Learned estimates of DFT results for materials that may not exist (not simulated directly):

[ML-r²SCAN] tetragonal TlV8Ga7Mo8O56 [I41/amd]: ε∞ (r2SCAN) = 3.8
[ML-r²SCAN] orthorhombic BBiAl2O6 [Imm2]: ε∞ = 4.2